ML estimates (not first-principles results):

ML-r²SCAN+rVV10 run on trigonal ZrS₂(0001)/tetragonal CsAuCl₃(001) (remark: this method failed a lab check) finished: work of separation = 0.21 J/m2
ML-HSE06 on a learned potential's paths run on Sr2MgSe3 in Pnma, Mg migration by the vacancy mechanism, charge: 2, path: the easiest finished: Em = 1.53 eV